Ir(001) on Si3N4(0001) (β-silicon nitride structure) | ML-r2SCAN+rVV10 with HSE06 band edges | Ec − EF at the interface: 4.16 eV
RuAl(110) on LiTaO3(10−10) (lithium niobate structure) | ML-r2SCAN+rVV10 with HSE06 band edges | Ec − EF at the interface: 1.41 eV
Nb(110) on LaInO3(001) (orthorhombic perovskite structure) | ML-r2SCAN+rVV10 with HSE06 band edges | Ec − EF at the interface: 0.71 eV
Re(0001) coating on HfGeO₄(001) | ML-r2SCAN+rVV10 with HSE06 band edges | Ec − EF at the interface: 2.11 eV
Nb(110) on MoO3(100) (molybdite structure) | ML-r2SCAN+rVV10 with HSE06 band edges | Ec − EF at the interface: 0.34 eV
Pt₃Sn(111) coating on CaF₂(110) | ML-r2SCAN+rVV10 with HSE06 band edges | Ec − EF at the interface: 4.92 eV
Ce(001) coating on brookite-type TiO₂(001) | ML-r2SCAN+rVV10 with HSE06 band edges | Ec − EF at the interface: 0.21 eV
Tl(0001) coating on Sn-terminated SrSnO₃(010) | ML-r2SCAN+rVV10 with HSE06 band edges | Ec − EF at the interface: 0.67 eV
Pt(111) coating on brookite-type TiO₂(001) | ML-r2SCAN+rVV10 with HSE06 band edges | Ec − EF at the interface: 1.17 eV
Pt₃Sn(111) coating on brookite-type TiO₂(110) | ML-r2SCAN+rVV10 with HSE06 band edges | Ec − EF at the interface: 0.61 eV
Pt(111) on SrMoO4(001) (scheelite structure) | ML-r2SCAN+rVV10 with HSE06 band edges | Ec − EF at the interface: 1.65 eV
Os(0001) coating on MgGa₂O₄(001) | ML-r2SCAN+rVV10 with HSE06 band edges | Ec − EF at the interface: 1.78 eV
Ru(0001) coating on Ca-terminated CaTiO₃(010) | ML-r2SCAN+rVV10 with HSE06 band edges | Ec − EF at the interface: 1.05 eV
CuAu(101) coating on ZnAl₂O₄(001) | ML-r2SCAN+rVV10 with HSE06 band edges | Ec − EF at the interface: 2.82 eV
Pd(111) coating on CaO(110) | ML-r2SCAN+rVV10 with HSE06 band edges | Ec − EF at the interface: 2.76 eV
Cd(0001) coating on AlN(10−10) | ML-r2SCAN+rVV10 with HSE06 band edges | Ec − EF at the interface: 2.79 eV
Sr(111) coating on MgO(001) | ML-r2SCAN+rVV10 with HSE06 band edges | Ec − EF at the interface: 2.13 eV
TiAl(101) coating on BeO(10−10) | ML-r2SCAN+rVV10 with HSE06 band edges | Ec − EF at the interface: 4.84 eV
Rh(001) on Li2O(111) (antifluorite structure) | ML-r2SCAN+rVV10 with HSE06 band edges | Ec − EF at the interface: 4.39 eV
Re(0001) coating on polar orthorhombic hafnia-type HfO₂(210) | ML-r2SCAN+rVV10 with HSE06 band edges | Ec − EF at the interface: 2.53 eV
Pb(111) coating on LiCl(001) | ML-r2SCAN+rVV10 with HSE06 band edges | Ec − EF at the interface: 3.66 eV
Ru(0001) coating on LiGaO₂(010) | ML-r2SCAN+rVV10 with HSE06 band edges | Ec − EF at the interface: 1.63 eV
Ba(110) coating on Sc₂O₃(110) | ML-r2SCAN+rVV10 with HSE06 band edges | Ec − EF at the interface: 1.02 eV
NiAl(110) on LaInO3(001) (orthorhombic perovskite structure) | ML-r2SCAN+rVV10 with HSE06 band edges | Ec − EF at the interface: 1.27 eV